| crystal | symmetry | method | mean phonon frequency [cm-1] |
|---|---|---|---|
| S3GeC | Cmcm | ML-r²SCAN | 318 |
| MgTe$_{2}$I$_{6}$ | Fddd, no. 70 | ML-r2SCAN+rVV10 | 92 |
| ScMg | Fm-3m | ML-r²SCAN | 181 |
| Fe$_{2}$Tc | Cmcm, no. 63 | ML-r²SCAN | 196 |